Values estimated by a neural network for real and hypothetical materials (not calculations)

When B14H7N4O12Rb (P-1) is calculated with ML-r2SCAN+rVV10 shifted to the HSE06 gap, the birefringence at long wavelengths is 0.118.
When FeGa3O16Sb2Ta2 (P-1) is calculated with ML-r2SCAN shifted to the HSE06 gap, the birefringence at long wavelengths is 0.103.
We ran ML-r2SCAN+rVV10 shifted to the HSE06 gap on As2Sr (C2/c) and found that its birefringence at long wavelengths is 0.54.
We ran ML-r2SCAN shifted to the HSE06 gap on F5FrRbSb (Cmcm) and found that its birefringence at long wavelengths is 0.045.
When Ga2H10N4O10 (P21/m) is calculated with ML-r2SCAN+rVV10 shifted to the HSE06 gap, the birefringence at long wavelengths is 0.095.
When Au2F12Mg (C2/c) is calculated with ML-r2SCAN shifted to the HSE06 gap, the birefringence at long wavelengths is 0.0141.
When Ag2LiP3S9 (P-1) is calculated with ML-r2SCAN+rVV10 shifted to the HSE06 gap, the birefringence at long wavelengths is 0.156.
When BaSn2O5 (Pbam) is calculated with ML-r2SCAN shifted to the HSE06 gap, the birefringence at long wavelengths is 0.039.
When MgMo2Se6W (Imm2) is calculated with ML-r2SCAN+rVV10 shifted to the HSE06 gap, the birefringence at long wavelengths is 0.33.
We ran ML-r2SCAN+rVV10 shifted to the HSE06 gap on Cl5NaRb2Sr (Cmc21) and found that its birefringence at long wavelengths is 0.0118.
When Cl3H17N2Si18 (P-1) is calculated with ML-r2SCAN+rVV10 shifted to the HSE06 gap, the birefringence at long wavelengths is 0.165.
When YZn2AsSe2 (R-3m) is calculated with ML-r2SCAN+rVV10 shifted to the HSE06 gap, the birefringence at long wavelengths is 0.127.
When C7H6VClO3 (P21/c) is calculated with ML-r2SCAN+rVV10 shifted to the HSE06 gap, the birefringence at long wavelengths is 0.203.
When AlCl2H2 (C2/m) is calculated with ML-r2SCAN+U+rVV10 shifted to the HSE06 gap, the birefringence at long wavelengths is 0.054.
We ran ML-r2SCAN+rVV10 shifted to the HSE06 gap on As2Bi3Cl13Te3 (C2/c) and found that its birefringence at long wavelengths is 0.209.
We ran ML-r2SCAN shifted to the HSE06 gap on Sr3(BO3)2 (strontium orthoborate) (C2/m) and found that its birefringence at long wavelengths is 0.068.